Estimates, from a fitted model

ML-estimated volume per atom [Å³ per atom]:
Ca0.98Gd0.02Pd5: 17.49
RuH₁₀N₂F₇: 8.49
CuIn2Ni3I: 17.53
Ta₀.₃Ga₀.₇: 16.53
P4/mmm BaNdCo2O6: 11.63
Ba2AlSbTe5: 35.2
Gd₃Ga₂Co₆: 16.37
R-3c Lu2Se3O12: 15.49